A fitted model's guesses for known or invented materials

| Crystal | Theory | Remark | Work of separation (WoS) [J m-2] |
|---|---|---|---|
| P63/mcm Mn5Ge3(0001) on P63mc BeO(11-20) | ML-r2SCAN+rVV10 | this method failed a lab check | 0.77 |
| hexagonal Hf<sub>3</sub>Al<sub>3</sub>C<sub>5</sub> (0001) on top of α-CdP<sub>2</sub> (010) | ML-r2SCAN+rVV10 | this method failed a lab check | 1.64 |